Machine-learning estimates, not calculations

According to estimated r2SCAN+rVV10, the WB(001)/CuSbS2(001) interface (remark: this method failed a lab check: work of separation) has a W_sep of 1.47 J/m².
At the estimated r2SCAN+rVV10 level, the AuSn(10-10)/WN(10-10) interface shows a W_sep of 0.9 J/m².
According to estimated r2SCAN+rVV10, the TmAu(111)/FeRh(110) interface has a W_sep of 2.94 J/m².
According to estimated r2SCAN+rVV10, the ZrC(100)/Cu15Si4(100) interface has a W_sep of 2.75 J/m².
According to estimated r2SCAN+rVV10, the Zr(0001)/AlPO4(10−12) interface (remark: this method failed a lab check: a work of adhesion's change between two substrates) has a W_sep of 1.89 J/m².
According to estimated r2SCAN+rVV10, P-3m1 MgBe2N2(10-11) on P21/m ZrSe3(001) has a W_sep of 0.57 J/m².
At the estimated r2SCAN+rVV10 level, the NiAl(111)/GaAs(111)B interface (remark: this method failed a lab check: work of separation) shows a W_sep of 2.61 J/m².
At the estimated r2SCAN+rVV10 level, the Ir(110)/PrPt2(110) interface shows a W_sep of 4.77 J/m².
At the estimated r2SCAN+rVV10 level, the ErMg(111)/Ti2O(01-11) interface shows a W_sep of 2.4 J/m².
At the estimated r2SCAN+rVV10 level, the TiGa3(001)/FeNi3(100) interface shows a W_sep of 4.72 J/m².
At the estimated r2SCAN+rVV10 level, the CoSi2(111)/WC(10-10) interface shows a W_sep of 3.43 J/m².
According to estimated r2SCAN+rVV10, the Pt(001)/Ga-terminated Ti2GaC(0001) interface (remark: this method has passed no lab check, and failed one on pairs that react) has a W_sep of 4.88 J/m².
According to estimated r2SCAN+rVV10, the ThRh3(110)/Li2Te(111) interface (remark: this method failed a lab check: work of separation) has a W_sep of 1.78 J/m².
According to estimated r2SCAN+rVV10, the TiB(001)/WP2(021) interface has a W_sep of 3.59 J/m².
At the estimated r2SCAN+rVV10 level, I-4 ZnIn2Se4(100) on Fm-3m MgO(100) shows a W_sep of 0.19 J/m².
According to estimated r2SCAN+rVV10, the Nb(110)/TmIn3(111) interface has a W_sep of 2.92 J/m².
At the estimated r2SCAN+rVV10 level, the ZrSi(111)/HgCdO2(100) interface (remark: this method failed a lab check: work of separation) shows a W_sep of 2.2 J/m².
At the estimated r2SCAN+rVV10 level, the TiGa3(112)/CdCN2(01-12) interface (remark: this method failed a lab check: work of separation) shows a W_sep of 1.17 J/m².
At the estimated r2SCAN+rVV10 level, the wurtzite CuI(10-10)/K2PdCl4(001) interface shows a W_sep of 0.2 J/m².
According to estimated r2SCAN+rVV10, the LaBi(100)/Mo(110) interface has a W_sep of 2.27 J/m².
At the estimated r2SCAN+rVV10 level, F-43m AgI(100) on F-43m GaN(110) shows a W_sep of 0.53 J/m².
According to estimated r2SCAN+rVV10, the FePt(101)/Ir3Si(110) interface has a W_sep of 4.29 J/m².
According to estimated r2SCAN+rVV10, the SiO2(110) [I-42d]/BiO2(111) interface has a W_sep of 2.11 J/m².
At the estimated r2SCAN+rVV10 level, the VN(100)/AgAlTe2(101) interface (remark: this method failed a lab check: work of separation) shows a W_sep of 0.58 J/m².